ML-HSE06 gives TaTiP<sub>2</sub> [R-3m, #166] an estimated band gap of 0.00 eV.